Output of a DFT surrogate for real and hypothetical materials (not first-principles results)

| Compound | Theory | E_c − E_F at the interface [eV] |
|---|---|---|
| Sr(111) on KBr(001) (rock salt structure) | ML-r2SCAN+rVV10 with HSE06 band edges | 0.76 |
| CuZn (110) on calcium titanate (001) (orthorhombic perovskite type) | ML-r2SCAN+rVV10 with HSE06 band edges | 0.27 |